GaCuGeO6 [P42nm] (at 300 K) was studied in ML-r2SCAN+U, where its v_median of heat-carrying phonons equals 4.26 km/s.
Within ML-r2SCAN, dizinc titanate [Fd-3m] (at 300 K) is found to have a v_median of heat-carrying phonons of 3.49 km/s.